Rough figures, taken from calculations and perturbed at random

monoclinic HfO2 in P2_1/c, No. 14, complex of O-site N and Hf-site La by approximate HSE06 → binding energy (> 0 is attractive) for Fermi energy at mid-gap -0.78 eV
α-Al2O3, complex of an O self-interstitial and Al-site Y by approximate HSE06 → binding energy (> 0 is attractive) for neutral pair from neutral constituents 1.11 eV